| crystal | functional | remark | modulus of elasticity [GPa] |
|---|---|---|---|
| melt-quenched amorphous Si₇₉Ca₂₁ | ML-r2SCAN | a learned potential made the glass; the modulus is about 15% above a fully relaxed glass's | 70 |
| a-Ta₆₂Ca₁₅Fe₈Au₁₅ | ML-r2SCAN | a learned potential made the glass; the modulus is about 15% above a fully relaxed glass's | 81 |
| melt-quenched amorphous La₀.₇₉Ti₀.₂₁O₀.₂₆₇N₀.₈₉₂ | ML-r2SCAN+rVV10 | a learned potential made the glass | 73 |
| amorphous Zr81Ge12K7 oxynitride with 34% N | ML-r2SCAN+rVV10 | a learned potential made the glass | 129 |
| melt-quenched amorphous Si₀.₆₈Sr₀.₃₂O₀.₆₇₂N₀.₆₇₂ | ML-r2SCAN+rVV10 | a learned potential made the glass | 102 |
| melt-quenched amorphous 33.3ZnO-32.2TeO₂-11.1Ga₂O₃-23.3WO₃ (mol%) | ML-r2SCAN+rVV10 | a learned potential made the glass | 53 |
| amorphous La78Al22 oxide | ML-r2SCAN+rVV10 | a learned potential made the glass | 83 |
| melt-quenched amorphous In₆Ga₆₁S₃₃ | ML-r2SCAN+rVV10 | a learned potential made the glass | 67 |
| melt-quenched amorphous 68.5ZrO₂-10.5Al₂O₃-15.5SiO₂-5.5HfO₂ (mol%) | ML-r2SCAN+rVV10 | a learned potential made the glass | 130 |
| melt-quenched amorphous 63GeO₂-20MgO-17ZrO₂ (mol%) | ML-r2SCAN+rVV10 | a learned potential made the glass | 85 |
| melt-quenched amorphous P₃₁Si₆₉ (ρ = 1.506 g/cm³) | ML-r2SCAN+rVV10 | a learned potential made the glass | 43.4 |
| amorphous Si75Al14Hf11 oxide | ML-r2SCAN+rVV10 | a learned potential made the glass | 73 |
| a-Fe₆₃P₁₈Co₁₉ | ML-r2SCAN | a learned potential made the glass; the modulus is about 15% above a fully relaxed glass's | 151 |
| a-Fe₅₆W₁₆P₂₈ | ML-r2SCAN | a learned potential made the glass; the modulus is about 15% above a fully relaxed glass's | 162 |
| melt-quenched amorphous 25.8Ta₂O₅-41.5HfO₂-32.7SiO₂ (mol%) | ML-r2SCAN+rVV10 | a learned potential made the glass | 91 |
| melt-quenched amorphous 77TiO₂-19SiO₂-4BaO (mol%) | ML-r2SCAN+rVV10 | a learned potential made the glass | 101 |
| amorphous Si62Fe26B12 oxynitride with 41% N | ML-r2SCAN+rVV10 | a learned potential made the glass | 119 |
| a-Co₄₈B₃₄Nb₁₈ | ML-r2SCAN | a learned potential made the glass; the modulus is about 15% above a fully relaxed glass's | 221 |
| melt-quenched amorphous Hf₀.₉₂Sc₀.₀₈O₀.₇₈₄N₀.₇₈₄ | ML-r2SCAN+rVV10 | a learned potential made the glass | 164 |
| amorphous Ti10S36Y35Se19 | ML-r2SCAN+rVV10 | a learned potential made the glass | 67 |
| melt-quenched amorphous 69.3SnO₂-20.9Al₂O₃-9.8B₂O₃ (mol%) | ML-r2SCAN+rVV10 | a learned potential made the glass | 133 |
| amorphous Mo46B18Ta21Co15 | ML-r2SCAN | a learned potential made the glass; the modulus is about 15% above a fully relaxed glass's | 196 |
| amorphous Ga50Ge13S37 | ML-r2SCAN+rVV10 | a learned potential made the glass | 72 |
| melt-quenched amorphous 53.8P₂O₅-46.2HfO₂ (mol%) | ML-r2SCAN+rVV10 | a learned potential made the glass | 64 |
| a-Co₈₃B₁₁Hf₆ | ML-r2SCAN | a learned potential made the glass; the modulus is about 15% above a fully relaxed glass's | 160 |
| melt-quenched amorphous Bi₁₆Se₄₁Te₄₃ | ML-r2SCAN+rVV10 | a learned potential made the glass | 19.3 |
| melt-quenched amorphous In₁₇Si₇Te₅₆S₂₀ | ML-r2SCAN+rVV10 | a learned potential made the glass | 21.9 |
| melt-quenched amorphous Ge₃₅Se₅₇S₈ | ML-r2SCAN+rVV10 | a learned potential made the glass | 17.3 |
| melt-quenched amorphous As₂₈Ge₇Se₆₅ | ML-r2SCAN+rVV10 | a learned potential made the glass | 14.2 |
| melt-quenched amorphous Hf₀.₇₅Si₀.₁₅Sr₀.₁O₀.₇₆N₀.₇₆ | ML-r2SCAN+rVV10 | a learned potential made the glass | 141 |
| a-Mg₃₉B₃₁Ti₁₈Zr₁₂ | ML-r2SCAN | a learned potential made the glass; the modulus is about 15% above a fully relaxed glass's | 86 |
| melt-quenched amorphous Hf₅₆Si₄₄ (ρ = 2.610 g/cm³) | ML-r2SCAN+rVV10 | a learned potential made the glass | 165 |